Predictions of a model fitted to DFT for real and hypothetical materials (not calculations)

[ML-r²SCAN+rVV10 with HSE06 band edges] SrBi2O4 (C2/m), F on O's site, in the growth that favours it most (remark: further charges may be stable): defect formation energy at the valence band maximum (q = -1) = 4.75 eV
[ML-r²SCAN with HSE06 band edges] BaCa3TiN4 (Cm), Ge on N's site, in the growth that favours it most (remark: further charges may be stable): defect formation energy at the valence band maximum (q = -1) = 4.70 eV
[ML-r²SCAN with HSE06 band edges] orthorhombic MgSiN2 (Pna21), substitutional carbon impurity at the nitrogen site, growth conditions giving the lowest defect formation energy (remark: further charges may be stable): defect formation energy at the valence band maximum (q = -1) = 4.11 eV
[ML-r²SCAN with HSE06 band edges] cubic calcium magnesium silicide CaMg15Si8 (F-43m), calcium vacancy, growth conditions giving the lowest defect formation energy (remark: further charges may be stable): defect formation energy at the valence band maximum (q = -1) = 1.66 eV
[ML-r²SCAN+rVV10 with HSE06 band edges] orthorhombic Ge4Se9 (Pca21), substitutional bromine impurity at the selenium site, growth conditions giving the lowest defect formation energy (remark: further charges may be stable): defect formation energy at the valence band maximum (q = -1) = 2.87 eV
[ML-r²SCAN with HSE06 band edges] monoclinic strontium lanthanum tungsten oxide SrLa2WO7 (P21/c), strontium vacancy, growth conditions giving the lowest defect formation energy (remark: further charges may be stable): defect formation energy at the valence band maximum (q = -1) = 4.39 eV
[ML-r²SCAN+rVV10 with HSE06 band edges] triclinic Sb2S3 (P-1), substitutional oxygen impurity at the sulfur site, growth conditions giving the lowest defect formation energy (remark: further charges may be stable): defect formation energy at the valence band maximum (q = -1) = 2.98 eV
[ML-r²SCAN+rVV10 with HSE06 band edges] orthorhombic SiAs2 (Pbam), gold in an interstitial position, growth conditions giving the lowest defect formation energy (remark: further charges may be stable): defect formation energy at the valence band maximum (q = -1) = 2.71 eV